Output of a DFT surrogate

With ML-r²SCAN+rVV10 with HSE06 band edges, we obtain for cadmium cyanamide (01-12) on arsenic triselenide (010) a valence band step from As2Se3 to CdCN2 of 0.15 eV.

Calculations on the (02-1) face of triclinic H6IrI11 in No. 2 with ML-r²SCAN+rVV10 yield an E_surf of 0.16 J/m^2.

Calculations on triclinic RbYScUInF12 in No. 2 with ML-r²SCAN+U yield a me* of 30 m_0.

Calculations on amorphous 38.9In2O3·32.1SiO2·13.7Al2O3·15.3SnO2 with ML-r²SCAN+rVV10 (remark: a learned potential made the glass) yield a mass density of 5.31 g/cm³.

With ML-r2SCAN, we obtain for crystalline MoTc in contact with amorphous alumina (remark: a learned potential made the glass) a work of separation W_sep without relaxation of 2.25 J/m^2.

With ML-r²SCAN with hybrid band edges, we obtain for amorphous Zr0.8Dy0.2O1.9 on InP (remark: a learned potential made the glass; this method failed a lab check; 4f levels left out) a conduction band step from InP to Zr0.8Dy0.2O1.9 of 2.19 eV.

With ML-HSE06, we obtain for rhombohedral Na3GdBr3Cl3 in No. 146 a predicted band gap of 5.50 eV.

With ML-r2SCAN, we obtain for rhombohedral ordered MgTe0.25Se0.75 in No. 160 a direction-averaged phonon thermal conductivity of the isotopically pure crystal at 300 K from the Boltzmann transport equation with r2SCAN of 12.9 W m-1 K-1.

With ML-r2SCAN, we obtain for Ti and H on each other's sites in Ti8NH2 in P-3m1 (charge: 0) an E_f (close antisite pair) of 2.41 eV.

With ML-r²SCAN with HSE06 band edges, we obtain for Ba vacancy in BaCuSbSe3 in Pbam (remark: further charges may be stable) a (1-/0) thermodynamic transition level above the valence band edge of 0.04 eV.

Calculations on monoclinic TlAlTe3 in No. 9 with ML-r²SCAN and r²SCAN+rVV10 yield a low-frequency dielectric constant of 20.2.

Calculations on amorphous 52.3ZnO·31.4SiO2·11.6In2O3·4.7Ga2O3 with ML-r²SCAN+rVV10 (remark: a learned potential made the glass) yield a mass density of 4.84 g/cm³.

With ML-r2SCAN, we obtain for LaPd3/indium arsenide (100) an interface energy of 0.04 J/m^2.

Calculations on Na2AlBiTe4S12 in P2/c with ML-r2SCAN yield an electronic part of the relative permittivity at the r²SCAN level of 8.4.

Calculations on monoclinic SnO2Cl2·3H2O in No. 14 with ML-r²SCAN+rVV10 yield a hole effective mass of 10.8 m_0.

With ML-HSE06, we obtain for the (110) face of monoclinic calcium pyrovanadate in No. 12 (from the bulk band edges) a valence band maximum below the vacuum level of 7.99 eV.